Estimated by a model fitted to DFT

bixbyite In2O3, Se–N defect pair (Se_O–N_i); estimated DFT-HSE06; complex binding energy for (Se_O–N_i)′ formed from Se_O^{×} + N_i′ (isolated defects minus complex) 0.06 eV